Estimated by a model fitted to DFT

formula & space group & case & method & energy released by the reaction Cd_Hf(-2) + Sn_Hf(-2) → Cd_Hf–Sn_Hf(-4) [eV] \\
\hline
monoclinic HfO2 & P21/c & complex of Cd in place of one Hf atom and a Sn_Hf substitution & ML-predicted HSE06 & -0.53 \\